Pr3Cu2Al7 (R-3m) was studied in ML-r2SCAN, where its ωp equals 3.6 eV. Within ML-r2SCAN, the Sc-Ni-Al compound Sc2Ni3Al5 (R-3c) is found to have an ωp of 3.0 eV. Within ML-r2SCAN, the Zr-Fe-Pd-Al compound ZrFePdAl (F-43m) is found to have an ωp of 3.3 eV. the Ni-Rh-Au-Ga compound NiRh4AuGa2 (P4/mmm) was studied in ML-r2SCAN, where its ωp equals 4.2 eV. Within ML-r2SCAN, HfVIn2 (P4/mmm) is found to have an ωp of 3.1 eV. the Zr-Nb-V compound ZrNb2V9 (R-3m) was studied in ML-r2SCAN, where its ωp equals 2.5 eV. Within ML-r2SCAN, the Y-Pt-Ga compound Y3Pt4Ga2 (C2/m) is found to have an ωp of 3.9 eV. Ti2CuN (titanium copper nitride) (P2221) was studied in ML-r2SCAN, where its ωp equals 2.2 eV. Within ML-r2SCAN, Sr2GeRh2Au (P21/c) is found to have an ωp of 2.6 eV. AuCo4Se8 (gold cobalt selenide) (F-43m) was studied in ML-r2SCAN, where its ωp equals 2.4 eV. the Pt-Na-Zn compound Pt2NaZn (P4/mmm) was studied in ML-r2SCAN, from the Fermi surface, where its mean intraband plasma frequency equals 6.7 eV. the Er-Mn-Fe-Co compound Er6Mn3Fe4Co6 (R3m) was studied in ML-r2SCAN, where its ωp equals 2.0 eV. Within ML-r2SCAN, V2Se (vanadium selenide) (C2/m) is found to have an ωp of 1.5 eV. Within ML-r2SCAN, Ca3UZr2N6 (calcium uranium zirconium nitride) (R-3m) is found to have an ωp of 2.3 eV. Within ML-r2SCAN+rVV10, YP (Fm-3m) is found to have an ωp of 1.7 eV. Y2IrCuC (yttrium iridium copper carbide) (P4/mmm) was studied in ML-r2SCAN, where its ωp equals 4.1 eV. the V-W-Pd compound VW5Pd2 (P-4m2) was studied in ML-r2SCAN, where its ωp equals 3.6 eV. Within ML-r2SCAN, from the Fermi surface, the La-Ni-Cu-Ga compound LaNiCuGa2 (P4/nmm) is found to have a mean intraband plasma frequency of 4.4 eV. Within ML-r2SCAN, the Pd-Zn-Nb compound Pd9ZnNb2 (P4/mmm) is found to have an ωp of 2.3 eV. the Sc-Mn-Zn compound Sc4MnZn (C2/c) was studied in ML-r2SCAN, where its ωp equals 1.7 eV. the Ba-Mg-In compound Ba5MgIn4 (P42/n) was studied in ML-r2SCAN, where its ωp equals 2.6 eV. Y2Zr4Au3C3 (yttrium zirconium gold carbide) (C2/c) was studied in ML-r2SCAN, where its ωp equals 2.4 eV. Within ML-r2SCAN+rVV10, Ta5Sb3As (Cm) is found to have an ωp of 2.7 eV. Within ML-r2SCAN, the Ag-Al-Sn compound Ag5AlSn4 (P-1) is found to have an ωp of 6.1 eV.